Properties predicted by machine learning (not first-principles results)

ML-DD-RSH-CAM with spin-orbit coupling predicts that K2Cu2TiTe4 in P4_2/mcm, no. 132 has a predicted bandgap of 1.79 eV.